ML-r2SCAN+rVV10 with HSE06 band edges predicts that TiO2(100) (P42/mnm) on a LiNbO3(11-20) substrate has a valence offset (film less substrate) of 1.06 eV.
ML-DFT (PBEsol) predicts that Cs2Te2O [Cc] has a bulk modulus of 12.3 GPa.
an ML model of the study of adsorption in HSE06 (starting from r2SCAN's structures) predicts that the (001) facet of Ni2SnTe [Pmn21] has an adsorption energy of F by HSE06 of 0.17 eV.
ML-r2SCAN+rVV10 predicts that Ta2NiTe3S3 [P-3m1] has a bulk modulus of 39.9 GPa.
ML-r2SCAN and r2SCAN+rVV10 predicts that Ba2AsF [R-3m] has a static dielectric constant of 18.9.
ML-r2SCAN meta-GGA gives CaZn7O8 [P3m1] an electron effective mass of 0.244 electron masses.
ML-r2SCAN meta-GGA predicts that Cs3In3RhO8 [R-3m] has a hole mass of 3.5 m_e.
ML-HSE06 hybrid DFT gives V on Zn's site in ZnGaON [Pca21] (remark: further charges may be stable) a transition level above valence band (0/-1) of 3.11 eV.